We used a machine-learned model to estimate what the named method would give for every value below; these are not calculations or measurements. Some random noise has been added.

Modelling the Sc-on-W substitution as a nearest neighbour of Bi substituting for W in monolayer WS2 with estimated HSE06, one finds that the association energy (energy released on pairing, with all species neutral) is 1.2 eV.
The estimated HSE06 number for the interstitial detachment energy (cost of moving the added interstitial far from the cluster, all species neutral) of an interstitial W atom trapped by a dopant-vacancy complex of composition Ge2V in Si is 2.8 eV.
Going by estimated HSE06, the complex binding energy (sum of the two neutral formation energies minus that of the neutral pair) for substitutional Nb and a single Zn interstitial in adjacent positions in the Si lattice should be 3.3 eV.
As for an interface holding an amount of S equivalent to 0.69 ML between Cu3Au(111) and rutile-type IrO2(101) (remark: not checked against measurements), the relaxed separation work (lower of the values for leaving the impurity on the film or on the substrate) with estimated r2SCAN comes out at 0.7 J/m2.
Result for the V_Si defect next to the Fe_Si substitutional defect in SiO2, estimated HSE06 level, complex binding energy (sum of the two neutral formation energies minus that of the neutral pair): 2.6 eV.
In the estimated r2SCAN description of one Te atom in place of a host Si atom at the plane of contact between amorphous Ho2Si2O7 and Si(001) (remark: an idealized interface; a learned potential made the glass), the dopant segregation energy (best interface site relative to the semiconductor interior, negative if the interface is preferred) is -1.1 eV.
Turning to the nearest-neighbour configuration of a single P atom replacing S and an interstitial Hf atom in bulk 2H-WS2, the estimated HSE06 binding energy (neutral pair relative to its separate neutral parts, positive if bound) amounts to 2.01 eV.
For the Sn_Ge substitutional defect immediately neighbouring the Ag_Ge substitutional defect in SiGe, ordered as zinc blende (the real alloy is random) (remark: all defects neutral), we find the estimated HSE06 pairwise binding energy to be 0.1 eV.
Question: For a complex of the Cr interstitial and Ti on the Ge sublattice at nearest-neighbour separation in Ge (Fd-3m), what is the neutral complex binding energy in estimated HSE06? Answer: 1.7 eV.
Estimated r2SCAN | the interface between Cd(0001) and FeSi-type RhSi(001) containing a sheet density of 1.4e15 B atoms per cm² (remark: not checked against measurements) | relaxed separation work | 0.6 J/m2
Note that the estimated r2SCAN segregation energy per atom (most stable interface position minus a position inside the semiconductor) for interstitial Pd at the interface that Si(001) forms with Os (hcp) (remark: an idealized interface) is about -2.0 eV.
